Approximate values: calculated results with some random noise added.

[approximate r2SCAN+rVV10] The work of separation for a hexagonal Ti<sub>2</sub>InN(0001)/hexagonal Ru(0001) junction is about 6.10 J/m².
Note that the approximate HSE06 hybrid DFT (2+/0) thermodynamic transition level below the conduction band edge for the (H<sub>i</sub> + P<sub>Si</sub>) complex in ZrSiO<sub>4</sub> (I4<sub>1</sub>/amd) is 2.22 eV.
If approximate r2SCAN meta-GGA is used for O as an interstitial at the interface of Si0.5Ge0.5 on Ge(001) (1.55×10¹⁴ per cm²) (remark: the alloy is an ordered stand-in), the resulting band line-up shift (Si<sub>0.5</sub>Ge<sub>0.5</sub> minus Ge) is about 0.0 eV.
The value we adopt for the approximate HSE06 hybrid DFT E<sub>bind</sub> (P<sub>In</sub>[2+] + Vac<sub>In</sub>[−] ⇌ (P<sub>In</sub>-Vac<sub>In</sub>)[+], isolated defects minus complex) of the (Vac<sub>In</sub> + P<sub>In</sub>) complex in zinc blende InP (F-43m) (remark: P_In–v_In(+1) can rearrange into a lower defect; P_In–v_In can rearrange into a lower defect; v_In can rearrange into a lower defect) is 1.11 eV.
The approximate r2SCAN meta-GGA E<sub>bind</sub> (B<sub>C</sub>[0] + B<sub>C</sub>[0] ⇌ (B<sub>C</sub>-B<sub>C</sub>)[0], isolated defects minus complex) for B on C's site next to B on C's site in 4H-SiC (P63mc) is 0.99 eV.
At the approximate HSE06 hybrid DFT level, the migration barrier in the (0 0 1) plane for diffusion of interstitial Al in 4H-SiC (3+ charge state) is about 2.39 eV.
The approximate r2SCAN+rVV10 with HSE06 band edges data give the p-type Schottky barrier for antiperovskite Ti<sub>3</sub>AlC(110)/triclinic Te<sub>3</sub>SeO<sub>8</sub>(001) (remark: this method failed a lab check: a barrier's change between two metals on one substrate) as about 2.6 eV.
With exchange and correlation described by approximate HSE06 hybrid DFT, the metastable (0/−) thermodynamic transition level below the conduction band edge for Ge on Y's site next to N on O's site in cubic Y2O3 (Ia-3) is about 1.41 eV.
As for vanadium migration by the interstitial mechanism in GaSb (F-43m, zinc-blende, charge +1, unpaired electrons: 4) (remark: In r2SCAN, at the lowest form, a mostly filled level lies 0.12 eV above the host's conduction edge, so with that method's gap the defect may not hold this charge there), the 3D migration barrier with approximate r2SCAN meta-GGA comes out at about 0.58 eV.
With exchange and correlation described by approximate HSE06 hybrid DFT, the (+/0) thermodynamic transition level below the conduction band edge for the (Y<sub>Ca</sub> + O<sub>F</sub>) complex in CaF<sub>2</sub> (Fm-3m) is about 6.38 eV.
The E<sub>bind</sub> (neutral defects, isolated defects minus complex) obtained with approximate HSE06 hybrid DFT for Ba on Hf's site next to Lu on Hf's site in monoclinic HfO2 (P21/c) (remark: the host may rearrange around Ba_Hf–Lu_Hf(0); the host may rearrange around Ba_Hf(0)) is about 0.7 eV.
